At the ML-r²SCAN level, amorphous FeNiB alloy (atomic ratio Fe:Ni:B = 67:11:22) (remark: a learned potential made the glass) shows a formation energy of 0.01 eV/atom.
According to ML-r²SCAN, the (001) K2Be(NH2)4 surface in P-1 (from the bulk band edges) has an ionization energy of 3.97 eV.
At the ML-r²SCAN level, CoSi16Mo7 in P1 shows a predicted band gap of 0.00 eV.
According to ML-r²SCAN, a-Ca–Hf–O (21 at.% Ca, 19.4 at.% Hf and 59.7 at.% O) (remark: a learned potential made the glass) has a static dielectric constant of 15.7.
According to ML-r²SCAN, the (001) Sr3ScCo4N4 surface in P-42m has a surface energy of 1.07 J/m2.
According to ML-r²SCAN+rVV10, amorphous Nb67Si33 at 2.772 g/cm³ (remark: a learned potential made the glass) has a Young's modulus of 215 GPa.
At the ML-r²SCAN+rVV10 with HSE06 band edges level, the niobium disulfide/1L-ZrSe3 junction (remark: this method failed a lab check) shows an electron barrier of 1.13 eV.
According to ML-r²SCAN, BaPdGaSn in Immm has a formation energy of -0.68 eV/atom.
At the ML-r²SCAN level, Ga2VO4(AsO4) in Amm2 shows a shear modulus of 51 GPa.
At the ML-r²SCAN level, the (10-10) Li3Ge3TaSi2O14 surface in P321 shows a surface energy of 1.04 J/m2.
According to ML-HSE06 with spin–orbit coupling, the Si0.875Ge0.125–Si0.5Ge0.5 heterointerface, coherently strained to (001)-oriented Si0.96875Ge0.03125 (remark: this method failed a lab check) has an electron barrier from the first layer into the second of 0.14 eV.
At the ML-r²SCAN level, CdI2 in P4_2/mnm shows an electronic permittivity by r2SCAN of 4.96.
At the ML-r²SCAN+rVV10 level, monolayer SnS on Cu(111) shows a unrelaxed work of separation of 1.05 J/m².
At the ML-r²SCAN+rVV10 level, the (11-3) surface of C5H7N3O2S in P21/c shows an ionization energy of 5.79 eV.
According to ML-r²SCAN+rVV10, a-Al–Ba–Si–O (32.5 at.% Al, 4 at.% Ba, 3.6 at.% Si and 59.9 at.% O) (remark: a learned potential made the glass) has a density of 3.35 g/cm³.
According to ML-HSE, ZnRuSbO6 in Pbca has an electronic permittivity of 5.96.